Estimates for ideal, clean interfaces

{"formula": "P21/m ZrTe3(001) on Pnnm RuAs2(101)", "xc": "ML-r2SCAN+rVV10", "remark": "this method failed a lab check: work of separation", "interfacial work of separation [J m-2]": 1.1}
{"formula": "Pm-3m TiTc(110) on I41/amd Sn(101)", "xc": "ML-r2SCAN+rVV10", "interfacial work of separation [J m-2]": 3}
{"formula": "SnO2(100) (P4_2/mnm) on Li2S(110) (Fm-3m)", "xc": "ML-r2SCAN+rVV10", "interfacial work of separation [J m-2]": 1}
{"formula": "Nb5Ge3(211) (I4/mcm) on Tb2O2Te(101) (I4/mmm)", "xc": "ML-r2SCAN+rVV10", "remark": "this method failed a lab check: work of separation", "interfacial work of separation [J m-2]": 1.7}
{"formula": "Mg(0001) on TaN(10−10) (tungsten carbide type)", "xc": "ML-r2SCAN+rVV10", "remark": "this method has passed no lab check, and failed one on pairs that react", "interfacial work of separation [J m-2]": 1.9}
{"formula": "ScAl3(111) (Pm-3m) on Os(0001) (P6_3/mmc)", "xc": "ML-r2SCAN+rVV10", "interfacial work of separation [J m-2]": 4.2}
{"formula": "PrOCl(001) (P4/nmm) on AgGaS2(101) (I-42d)", "xc": "ML-r2SCAN+rVV10", "interfacial work of separation [J m-2]": 0.3}
{"formula": "Al3Sc(111) on zircon-structured YVO4(100)", "xc": "ML-r2SCAN+rVV10", "remark": "this method failed a lab check: a work of adhesion's change between two substrates", "interfacial work of separation [J m-2]": 1.1}
{"formula": "InGaAs2(100) (P-4m2) [zincblende (110)] on CdSnP2(110) (I-42d)", "xc": "ML-r2SCAN+rVV10", "interfacial work of separation [J m-2]": 1.6}
{"formula": "Tl(0001) (P6_3/mmc) on ZrB12(110) (Fm-3m)", "xc": "ML-r2SCAN+rVV10", "interfacial work of separation [J m-2]": 1.5}
{"formula": "SrH2(100) (Pnma) on KF(100) (Fm-3m)", "xc": "ML-r2SCAN+rVV10", "interfacial work of separation [J m-2]": 0.4}
{"formula": "P-31m PbSb2O6(10-11) on Pbcn Rh2O3(001)", "xc": "ML-r2SCAN+rVV10", "interfacial work of separation [J m-2]": 1.6}
{"formula": "P63/mmc Dy(10-10) on P6/mmm VB2(10-11)", "xc": "ML-r2SCAN+rVV10", "interfacial work of separation [J m-2]": 3.4}
{"formula": "I4/mmm Y2BiO2(101) on I4/m Nb5Te4(110)", "xc": "ML-r2SCAN+rVV10", "interfacial work of separation [J m-2]": 0.8}
{"formula": "Zr(0001) on GeO2(110) (rutile type)", "xc": "ML-r2SCAN+rVV10", "remark": "this method failed a lab check: a work of adhesion's change between two substrates", "interfacial work of separation [J m-2]": 3.1}
{"formula": "I4/mmm TiH2(101) on I-42m Cu2CdSnTe4(101)", "xc": "ML-r2SCAN+rVV10", "remark": "this method failed a lab check: work of separation", "interfacial work of separation [J m-2]": 1.2}